Estimates for ideal, clean interfaces

cubic LaTe(100)/ferroelectric orthorhombic HfO<sub>2</sub>(100) stack | estimated r2SCAN+rVV10 (remark: this method failed a lab check: work of separation) | work of separation: 0.99 J m-2
I4/mmm In(001) on Im-3m V(110) | estimated r2SCAN+rVV10 | work of separation: 2.64 J m-2
Fm-3m Ca(100) on I4/mmm Pt2Si(112) | estimated r2SCAN+rVV10 | work of separation: 2.95 J m-2
cubic Pd<sub>3</sub>Sn(110)/palmierite-type Ba<sub>3</sub>V<sub>2</sub>O<sub>8</sub>(01-12) stack | estimated r2SCAN+rVV10 (remark: this method failed a lab check: work of separation) | work of separation: 0.94 J m-2
L12 CuAu<sub>3</sub>(111)/hexagonal Ho(0001) stack | estimated r2SCAN+rVV10 | work of separation: 3.33 J m-2
hexagonal NbSi<sub>2</sub>(0001)/trigonal HfTe<sub>2</sub>(0001) stack | estimated r2SCAN+rVV10 | work of separation: 0.95 J m-2
orthorhombic TiSi(210)/orthorhombic MgSiN<sub>2</sub>(100) stack | estimated r2SCAN+rVV10 (remark: this method failed a lab check: work of separation) | work of separation: 1.85 J m-2
cubic Sc<sub>3</sub>InN(100)/tetragonal Sn(110) stack | estimated r2SCAN+rVV10 | work of separation: 2.08 J m-2
trigonal BaMg<sub>2</sub>Sb<sub>2</sub>(0001)/orthorhombic Sr<sub>2</sub>Ge(010) stack | estimated r2SCAN+rVV10 | work of separation: 1.09 J m-2
trigonal BeF<sub>2</sub>(10-10)/orthorhombic Al<sub>4</sub>CO<sub>4</sub>(110) stack | estimated r2SCAN+rVV10 | work of separation: 1.72 J m-2
cubic LaMg(110)/cubic ZnAl<sub>2</sub>O<sub>4</sub>(100) stack | estimated r2SCAN+rVV10 (remark: this method failed a lab check: work of separation) | work of separation: 2.97 J m-2
P-43m Cu3VSe4(100) on Pbca ZnSb(100) | estimated r2SCAN+rVV10 | work of separation: 0.57 J m-2
cubic LaTe(100)/rock-salt LiF(100) stack | estimated r2SCAN+rVV10 (remark: this method failed a lab check: work of separation) | work of separation: 0.29 J m-2
orthorhombic MgGeN<sub>2</sub>(100)/rhombohedral GaF<sub>3</sub>(01-12) stack | estimated r2SCAN+rVV10 | work of separation: 1.57 J m-2
cubic MgPd(111)/cubic TiIr<sub>3</sub>(110) stack | estimated r2SCAN+rVV10 | work of separation: 3.92 J m-2
Pm-3m ZrRu(110) on R-3c GaF3(0001) | estimated r2SCAN+rVV10 (remark: this method failed a lab check: work of separation) | work of separation: 2.81 J m-2
rhombohedral Ni<sub>3</sub>C(11-23)/C15 YPt<sub>2</sub>(100) stack | estimated r2SCAN+rVV10 | work of separation: 3.19 J m-2
P63mc Ru7B3(0001) on P-3m1 Ni2In3(0001) | estimated r2SCAN+rVV10 | work of separation: 3.35 J m-2
fcc Th(100)/tetragonal AgInSe<sub>2</sub>(103) stack | estimated r2SCAN+rVV10 (remark: this method failed a lab check: work of separation) | work of separation: 2.45 J m-2
tetragonal YB<sub>4</sub>(100)/bcc Mo(110) stack | estimated r2SCAN+rVV10 | work of separation: 3.13 J m-2
orthorhombic SrSnO<sub>3</sub>(010)/tetragonal Cu<sub>2</sub>ZnSnSe<sub>4</sub>(100) stack | estimated r2SCAN+rVV10 | work of separation: 0.46 J m-2
orthorhombic Pd<sub>2</sub>B(010)/α-Ti<sub>3</sub>SiC<sub>2</sub>(10-12) stack | estimated r2SCAN+rVV10 | work of separation: 3.08 J m-2
rhombohedral NiS(11-20)/hexagonal Re(10-10) stack | estimated r2SCAN+rVV10 | work of separation: 3.34 J m-2
cubic RuAl(111)/fcc Pt(100) stack | estimated r2SCAN+rVV10 | work of separation: 4.95 J m-2